Estimates, from a fitted model

Columns: ML-estimated band gap [eV]; ML-estimated linear thermal expansion coefficient [ppm/°C]; ML-estimated ε_0
ZnSb2Te | 0.58 11.8 20.8
Al3Ga9B2N14 | 4.11 4.8 10.3
Cs2KGaCl6 | 5.37 35.5 6.3
FeSiS (space group P2_1/c) | 0.48 9.8 31.2
Ba2.83Al2Eu0.17O6 | 4.37 10.8 13.9
Mn0.52Zn0.48SiN2 | 3.77 5.0 10.3
ErP2BiO8 (space group I4_1/amd) | 4.67 7.7 16.4
MnCsCO3F | 5.26 17.6 7.7
KCl0.25I0.75 | 6.23 40.4 5.0
SnYAgS4 | 1.65 9.0 13.7
Rb0.12Cs1.88GeCl6 | 3.98 41.1 5.7
Pr0.85Bi0.15SbO4 | 3.44 7.4 17.1
Ag2SiSe2.6S0.4 | 1.92 10.9 10.2
In0.37Ga0.63As | 0.92 6.1 14.0
MoSe1.6Te0.4 | 1.44 9.1 14.6
LiAl0.97Fe0.03O2 | 5.90 10.5 7.1
CeFeP2O8 | 2.54 7.7 10.5
Ga2BeO4 (space group Pnma) | 5.63 7.8 10.8
Y3TaCu3Au9Se13 | 0.92 11.1 14.0
Bi1.84Ir0.16Se3 | 0.41 14.6 81
AlNaSe3 (space group P2_1/c) | 2.33 20.1 8.9
Hg(ScTe2)2 | 0.45 11.5 19.7
GaCuP2Cl3.25O0.75 | 2.83 18.8 6.1
RuAg2O3 | 0.83 8.5 14.9